Surrogate-model predictions

Task: estimate the surrogate r2SCAN meta-GGA result for Sc interstitial migration in aluminium nitride (P63mc) (wurtzite, q=+1).
Answer: migration barrier 1.88 eV